Machine-learning estimates, not calculations

crystal; method; remark; work of separation [J/m²]
B2 ErMg(110)/cubic LaNi2(110) junction; ML-r²SCAN+rVV10; -; 2.69
Pbcn W2C(111) on Fm-3m TaC(100); ML-r²SCAN+rVV10; -; 3.62
CsCl-type TbZn(111)/cubic CdS(111)B junction; ML-r²SCAN+rVV10; this method failed a lab check: work of separation; 2.89
F-43m AlSb(110) on R-3c LaAlO3(10-14); ML-r²SCAN+rVV10; -; 1.36
cubic NiAl(110)/spinel Mg2GeO4(110) junction; ML-r²SCAN+rVV10; this method failed a lab check: work of separation; 1.83
cubic ZrRh3(111)/hexagonal Ho(0001) junction; ML-r²SCAN+rVV10; -; 3.98
orthorhombic IrGe(001)/cubic RbI(100) junction; ML-r²SCAN+rVV10; this method failed a lab check: work of separation; 0.43
orthorhombic FeP2(101)/cubic MgAl2O4(100) junction; ML-r²SCAN+rVV10; -; 1.77
rhombohedral MoB2(10-14)/hexagonal Pt2Si3(10-10) junction; ML-r²SCAN+rVV10; -; 2.73
cubic TiW(111) [bcc (111)]/rhombohedral Fe2O3(0001) junction; ML-r²SCAN+rVV10; this method failed a lab check: work of separation; 4.2
hexagonal TaB2(0001)/rhombohedral LaAlO3(0001) junction; ML-r²SCAN+rVV10; this method failed a lab check: work of separation; 1.25
B2 TiRe(110)/cubic LaSn3(100) junction; ML-r²SCAN+rVV10; -; 3.24
rutile IrO2(101)/orthorhombic CaTi2O4(021) junction; ML-r²SCAN+rVV10; -; 4.29
monoclinic Pd5B2(201)/hexagonal NiAs(10-10) junction; ML-r²SCAN+rVV10; -; 2.24
hexagonal Ti(0001)/rock-salt TbN(100) junction; ML-r²SCAN+rVV10; this method failed a lab check: work of separation; 3.27
tetragonal MnGa(001)/tetragonal MoO2(100) junction; ML-r²SCAN+rVV10; -; 2.86
cubic SrTl(110)/tetragonal MoO2(101) junction; ML-r²SCAN+rVV10; -; 1.69
hexagonal CdS(11-20)/orthorhombic CaSO4(010) junction; ML-r²SCAN+rVV10; -; 0.51
orthorhombic YGe(010)/trigonal Ti6O(0001) junction; ML-r²SCAN+rVV10; -; 3.17
fcc Au(111)/cubic HfRu(110) junction; ML-r²SCAN+rVV10; -; 3.48
Fd-3m ZrW2(111) on P63/mmc WS2(0001); ML-r²SCAN+rVV10; this method failed a lab check: work of separation; 2
Pnnm FeAs2(101) on I-4 ZnAl2Te4(100); ML-r²SCAN+rVV10; -; 0.61
interface between Zr(0001) and quartz-structured SiO2(0001); ML-r²SCAN+rVV10; this method failed a lab check: a work of adhesion's change between two substrates; 0.45
cubic YPd3(111)/monoclinic HfZrO4(001) [ferroelectric hafnia (100)] junction; ML-r²SCAN+rVV10; this method failed a lab check: work of separation; 1.67
tetragonal Hf2Si(001)/rhombohedral TlBiTe2(10-14) junction; ML-r²SCAN+rVV10; this method failed a lab check: work of separation; 2.52
orthorhombic Hf3AlN(001)/CsCl-type TbZn(110) junction; ML-r²SCAN+rVV10; -; 2.71
interface between TiAl(101) and MgB-terminated MgB2(10−14); ML-r²SCAN+rVV10; this method has passed no lab check, and failed one on pairs that react; 2.74
cubic LaSb(100)/β-Mn-type Mo3Al2C(110) junction; ML-r²SCAN+rVV10; -; 1.95
I4/mcm Ta2Ni(211) on I4/mcm Ni2B(101); ML-r²SCAN+rVV10; -; 5.07
rhombohedral AlF3(11-20)/orthorhombic LaInO3(100) junction; ML-r²SCAN+rVV10; -; 1.43
cubic SrTiO3(100)/cubic CaTe(100) junction; ML-r²SCAN+rVV10; -; 0.72
orthorhombic SrSnO3(010)/cubic MgSe(100) junction; ML-r²SCAN+rVV10; -; 1.47